CuAu(101) on LaPO4(010) (monazite structure) by ML-r2SCAN+rVV10 with HSE06 band edges → barrier height Φ_Bn 4.0 eV
monoclinic Cs4 Fe5 Mn6 O14 (C2/c, monoclinic) by ML-r2SCAN+U → m_e* 1.1 m_0
tetragonal thallium(III) sulfide(110) slab (I4̄2d, tetragonal) by ML-DFT-r2SCAN → surface energy 0.2 J/m^2
1L antimonene supported on Ni(111) by ML-r2SCAN+rVV10 with HSE06 band edges (remark: this method failed a lab check) → barrier height Φ_Bn 0.9 eV
Cu3SiTe (P1), neutral Te vacancy, Te-rich by ML-r2SCAN+rVV10 → E_form 2.0 eV
a-AlMgTiON (30.6 at.% Al, 10 at.% Mg, 3.1 at.% Ti, 45.1 at.% O and 11.3 at.% N) by ML-DFT-HSE06 (remark: a learned potential made the glass) → predicted E_g (with band tails) 3.8 eV
NiAl(110)/BaO-terminated cubic perovskite-type BaTiO₃(001) interface by ML-r2SCAN+rVV10 with HSE06 band edges → barrier height Φ_Bn 0.5 eV
monoclinic Al3 As3 In2 Sb2 Te6 (C2/m, monoclinic) by ML-DFT-HSE06 → predicted electronic band gap 1.0 eV
SrTa₂O₆(001) (Pnma)/ZnGa₂O₄(100) (Fd3̄m), fit 2 by ML-r2SCAN+rVV10 (remark: this method failed a lab check) → ideal work of separation 2.1 J/m^2
c-BN(001) with a TiRe overlayer by ML-r2SCAN with HSE06 band edges (remark: this method failed a lab check) → barrier height Φ_Bn 3.4 eV
tetragonal Cd4 Cl16 Cu7 Li1 (P4̄2m, tetragonal) by ML-r2SCAN+rVV10 → hole mass 7 m_0
cubic Ge1 Sb1 Ta6 (Pm3̄, cubic) by ML-DFT-r2SCAN → incompressibility 204 GPa
hexagonal Ge1 N3 Zr4 (P6₃/mmc, hexagonal) by ML-DFT-HSE06 → predicted electronic band gap 0.0 eV
amorphous yttrium germanium aluminum oxide (Ge/(Y+Ge+Al) = 0.34, Al/(Y+Ge+Al) = 0.3) by ML-DFT-r2SCAN (remark: a learned potential made the glass) → predicted E_g (with band tails) 4.0 eV
tetragonal Al1 In1 Ni6 (P4/mmm, tetragonal) by ML-DFT-r2SCAN → plasma frequency ω_p 4.2 eV
rhombohedral O6 Ta1 V3 (R3, rhombohedral) by ML-DFT-r2SCAN → direction-averaged coefficient of linear thermal expansion (CLTE) at room temperature 6 ×10⁻⁶ K⁻¹
monoclinic S4 Sr1 Tm2(101̄) slab (P2/m, monoclinic) by an ML model of the study of adsorption in HSE06+D4 (starting from r2SCAN's structures) → adsorption energy of sulfur from HSE06 with the D4 dispersion correction 0.2 eV
orthorhombic Ag3 S2 Se2 V1 (Cmm2, orthorhombic) by ML-r2SCAN+rVV10 (remark: without LO-TO splitting) → highest Γ-point phonon frequency 401 cm⁻¹
amorphous hafnium tantalum zirconium scandium oxide (Zr/(Hf+Ta+Zr+Sc) = 0.3, Ta/(Hf+Ta+Zr+Sc) = 0.29, Sc/(Hf+Ta+Zr+Sc) = 0.07) by ML-DFT-r2SCAN (remark: a learned potential made the glass) → zero-frequency dielectric constant 21
HfO₂ with a crystalline Pb₃ZrN₄ overlayer by ML-DFT-r2SCAN (remark: a learned potential made the glass; this method failed a lab check) → effective work function of the metal on the dielectric 4.2 eV
BaMnSbF (P4/nmm), (101) surface, from the bulk band edges by ML-r2SCAN+rVV10 → E_vac − E_VBM 3.5 eV
Pt2BrCl (R3m) by ML-r2SCAN+rVV10 → incompressibility 40 GPa
a-LaZrAlHfON (16.6 at.% La, 12.6 at.% Zr, 6.1 at.% Al, 5.3 at.% Hf, 39.3 at.% O and 20.2 at.% N) by ML-DFT-r2SCAN (remark: a learned potential made the glass) → zero-frequency dielectric constant 24
triclinic Ba5 Mo2 N7 (P1̄, triclinic), S on the N site by ML-r2SCAN with HSE06 band edges (remark: further charges may be stable) → charge-state transition level (0/+) referenced to the VBM 1.2 eV
tetragonal Ga2 S1 Si1(110) slab (I4̄2d, tetragonal) by ML-r2SCAN+rVV10 → E_vac − E_VBM 5.4 eV
tetragonal Ga1 Ni5 Se2 (I4̄2m, tetragonal) by ML-r2SCAN+rVV10 → plasma frequency ω_p 2.6 eV
amorphous magnesium aluminum lanthanum oxide (Al/(Mg+Al+La) = 0.34, La/(Mg+Al+La) = 0.1) by ML-DFT-r2SCAN (remark: a learned potential made the glass) → zero-frequency dielectric constant 11
tetragonal Ag1 Be4 Cu5(110) slab (P4/m, tetragonal) by ML-DFT-PBEsol → work function Φ 4.7 eV
LaZr4Ru3Sb (P4/nmm) by ML-DFT-r2SCAN → elastic shear modulus 50 GPa
orthorhombic LiSAF (Pna2₁, orthorhombic) by ML-DFT-r2SCAN → m_e* 0.6 m_0
orthorhombic Au3 Cs2 Sb5 (Ibam, orthorhombic), neutral Sb monovacancy, Sb-rich limit by ML-r2SCAN+rVV10 → E_form 0.8 eV
tetragonal Ca1 Ni1 O2(001) slab (I4₁/amd, tetragonal) by an ML model of the study of adsorption in HSE06 (starting from r2SCAN's structures) → energy of adsorption of CO from the Heyd–Scuseria–Ernzerhof (HSE06) functional -0.5 eV